## Ga2AsP(100) (P-4m2) [zincblende (110)] on Si2N2O(010) (Cmc2_1)
ML-r2SCAN+rVV10 results
interface dipole potential step ΔV: -0.65 eV

## TiAl3(112) (I4/mmm) on RhF3(10-14) (R-3c)
ML-r2SCAN+rVV10 results
interface dipole potential step ΔV: -2.97 eV